Estimated by a model fitted to DFT

{"compound": "film of LaSb(100) [Fm-3m] on NbRu(101) [P4/mmm]", "method": "estimated r2SCAN+rVV10", "ideal work of separation [J/m2]": 2.36}
{"compound": "P-4m2 CdZnTe2(100) [zincblende (110)] on R-3c LaAlO3(11-20)", "method": "estimated r2SCAN+rVV10", "ideal work of separation [J/m2]": 0.62}
{"compound": "film of Pt6Si5(001) [P21/m] on SrV2O6(100) [Pnma]", "method": "estimated r2SCAN+rVV10", "remark": "this method failed a lab check: work of separation", "ideal work of separation [J/m2]": 1.04}
{"compound": "film of SrPd5(10-10) [P6/mmm] on MnPt(001) [P4/mmm]", "method": "estimated r2SCAN+rVV10", "ideal work of separation [J/m2]": 4}
{"compound": "Fm-3m LaSb(100) on Pmc21 AlGaN2(010) [wurtzite (10-10)]", "method": "estimated r2SCAN+rVV10", "remark": "this method failed a lab check: work of separation", "ideal work of separation [J/m2]": 1.23}
{"compound": "film of LaRh(010) [Cmcm] on WC(10-10) [P-6m2]", "method": "estimated r2SCAN+rVV10", "ideal work of separation [J/m2]": 3.3}
{"compound": "Ag(111) coating on LiF(110)", "method": "estimated r2SCAN+rVV10", "remark": "this method failed a lab check: a work of adhesion's change between two substrates", "ideal work of separation [J/m2]": 0.47}
{"compound": "film of AlTaO4(010) [Pbcn] on BiO2(001) [C2/c]", "method": "estimated r2SCAN+rVV10", "ideal work of separation [J/m2]": 1.15}
{"compound": "film of Ca(100) [Fm-3m] on CaGeN2(001) [I-42d]", "method": "estimated r2SCAN+rVV10", "remark": "this method failed a lab check: work of separation", "ideal work of separation [J/m2]": 2.47}
{"compound": "film of NbN(100) [Fm-3m] on ScSe(100) [Fm-3m]", "method": "estimated r2SCAN+rVV10", "ideal work of separation [J/m2]": 1.08}
{"compound": "film of MnSb(10-11) [P63/mmc] on LaSe(100) [Fm-3m]", "method": "estimated r2SCAN+rVV10", "ideal work of separation [J/m2]": 1.65}
{"compound": "film of ScAl3(110) [Pm-3m] on InN(11-20) [P63mc]", "method": "estimated r2SCAN+rVV10", "remark": "this method failed a lab check: work of separation", "ideal work of separation [J/m2]": 2.44}
{"compound": "film of Pa(101) [I4/mmm] on Si(100) [Fd-3m]", "method": "estimated r2SCAN+rVV10", "remark": "this method failed a lab check: work of separation", "ideal work of separation [J/m2]": 3.2}
{"compound": "film of Ni3P(110) [I-4] on YNi2(110) [Fd-3m]", "method": "estimated r2SCAN+rVV10", "ideal work of separation [J/m2]": 3.5}
{"compound": "CuPd(110) on HfO2(001) (baddeleyite structure)", "method": "estimated r2SCAN+rVV10", "remark": "this method failed a lab check: a work of adhesion's change between two substrates", "ideal work of separation [J/m2]": 1.4}
{"compound": "Fm-3m ZrB12(110) on I-4 Ni3P(100)", "method": "estimated r2SCAN+rVV10", "ideal work of separation [J/m2]": 3.75}
{"compound": "film of BaSnO3(100) [Pm-3m] on InP(110) [F-43m]", "method": "estimated r2SCAN+rVV10", "ideal work of separation [J/m2]": 1.07}
{"compound": "film of TaP(001) [I41md] on Cr5B3(001) [I4/mcm]", "method": "estimated r2SCAN+rVV10", "ideal work of separation [J/m2]": 5.49}
{"compound": "film of NiSi(001) [Pnma] on Nb3Si2(110) [P4/mbm]", "method": "estimated r2SCAN+rVV10", "ideal work of separation [J/m2]": 4.2}
{"compound": "film of PdTe(10-10) [P63/mmc] on PdCoO2(01-15) [R-3m]", "method": "estimated r2SCAN+rVV10", "ideal work of separation [J/m2]": 1.69}
{"compound": "Pm-3m Po(100) on P6/mmm NbAu2(10-11)", "method": "estimated r2SCAN+rVV10", "ideal work of separation [J/m2]": 1.51}
{"compound": "film of NiSi2(110) [Fm-3m] on Ru(0001) [P63/mmc]", "method": "estimated r2SCAN+rVV10", "ideal work of separation [J/m2]": 4.26}
{"compound": "film of Nb5N6(10-10) [P63/mcm] on Ta5Si3(110) [I4/mcm]", "method": "estimated r2SCAN+rVV10", "ideal work of separation [J/m2]": 4.39}
{"compound": "Pt(001) on TaN-ended TaN(11−21) (ε-TaN structure)", "method": "estimated r2SCAN+rVV10", "remark": "this method has passed no lab check, and failed one on pairs that react", "ideal work of separation [J/m2]": 4.02}